interface of SiGe (75% Ge) with Si0.125Ge0.84375Sn0.03125 grown on Ge(001) / ML-HSE06 + SOC (remark: this method failed a lab check) / ΔEc (Si0.125Ge0.84375Sn0.03125 relative to Si0.25Ge0.75): 0.10 eV
Sr4BaO5 (I4/m) / ML-DFT (r2SCAN) / isotopically pure average lattice thermal conductivity at room temperature (r2SCAN, BTE): 4.2 W/(m K)